The material of interest, MgRuO3, has an ML-estimated highest phonon frequency of 90.9 meV.